Estimated by a model fitted to DFT

ML-estimated r2SCAN+rVV10 predicts that P6/mmm TaB2(10-12) on Cmcm LaRh(010) has a work of separation of 2.61 J/m².
ML-estimated r2SCAN+rVV10 predicts that nickel monoaluminide (110) on a calcium oxide (110) (rock salt type) substrate (remark: this method failed a lab check: a work of adhesion's change between two substrates) has a work of separation of 1.62 J/m².
ML-estimated r2SCAN+rVV10 predicts that NaInS2 (10-14) grown on potassium peroxide (110) has a work of separation of 0.6 J/m².
ML-estimated r2SCAN+rVV10 predicts that Fd-3m YNi2(110) on Pm-3m LuMg(110) has a work of separation of 3.21 J/m².
ML-estimated r2SCAN+rVV10 gives ditungsten carbide (010) grown on strontium cyanamide (11-20) (remark: this method failed a lab check: work of separation) a work of separation of 1.6 J/m².
ML-estimated r2SCAN+rVV10 gives Ru4Si3 (001) grown on Cu2SiSe3 (010) (remark: this method failed a lab check: work of separation) a work of separation of 2.36 J/m².
ML-estimated r2SCAN+rVV10 predicts that copper dialuminide (211) grown on thorium monoselenide (100) has a work of separation of 1.69 J/m².
ML-estimated r2SCAN+rVV10 predicts that iridium oxide (100) grown on calcium fluoride (110) (remark: this method failed a lab check: work of separation) has a work of separation of 1.02 J/m².
ML-estimated r2SCAN+rVV10 predicts that Hf3Ge2 (110) grown on CsCuO (100) (remark: this method failed a lab check: work of separation) has a work of separation of 1.71 J/m².
ML-estimated r2SCAN+rVV10 gives tungsten diselenide (0001) grown on orthorhombic strontium zirconate (101) a work of separation of 0.48 J/m².
ML-estimated r2SCAN+rVV10 gives bismuth iridate (111) grown on iridium (111) a work of separation of 2.77 J/m².
ML-estimated r2SCAN+rVV10 predicts that TiGa3 (101) grown on hafnium silicate (110) (remark: this method failed a lab check: work of separation) has a work of separation of 1.04 J/m².
ML-estimated r2SCAN+rVV10 predicts that titanium (0001) on a lithium gallate (100) (β-NaFeO2 type) substrate (remark: this method failed a lab check: a work of adhesion's change between two substrates) has a work of separation of 3.02 J/m².
ML-estimated r2SCAN+rVV10 predicts that gold (110) grown on LiRhO2 (10-14) (remark: this method failed a lab check: work of separation) has a work of separation of 1.42 J/m².
ML-estimated r2SCAN+rVV10 gives Ibam SiS2(010) on R-3m LiCoO2(10-14) a work of separation of 0.41 J/m².
ML-estimated r2SCAN+rVV10 gives Cmcm ZrGe2(021) on R-3m PtCoO2(0001) a work of separation of 4.77 J/m².
ML-estimated r2SCAN+rVV10 predicts that zirconium disilicide (001) grown on iron diselenide (010) (remark: this method failed a lab check: work of separation) has a work of separation of 1.63 J/m².
ML-estimated r2SCAN+rVV10 gives potassium magnesium fluoride (100) grown on molybdenum diselenide (0001) a work of separation of 0.37 J/m².
ML-estimated r2SCAN+rVV10 predicts that P42/mnm RuO2(100) on Cc Ga2Se3(010) (remark: this method failed a lab check: work of separation) has a work of separation of 0.73 J/m².
ML-estimated r2SCAN+rVV10 predicts that Pm-3n Mo3Ga(110) on R-3c AlF3(01-12) (remark: this method failed a lab check: work of separation) has a work of separation of 0.77 J/m².
ML-estimated r2SCAN+rVV10 predicts that iridium (111) on a tantalum monoboride (111) (CrB type) substrate (remark: this method has passed no lab check, and failed one on pairs that react) has a work of separation of 5.25 J/m².
ML-estimated r2SCAN+rVV10 predicts that Fm-3m NbN(100) on Fm-3m PbS(100) (remark: this method failed a lab check: work of separation) has a work of separation of 1.2 J/m².
ML-estimated r2SCAN+rVV10 predicts that ditantalum boride (101) grown on RuGe (110) (remark: this method failed a lab check: work of separation) has a work of separation of 4.61 J/m².
ML-estimated r2SCAN+rVV10 gives zinc (0001) on an yttrium orthoaluminate (010) (orthorhombic perovskite type) substrate (remark: this method failed a lab check: a work of adhesion's change between two substrates) a work of separation of 1.34 J/m².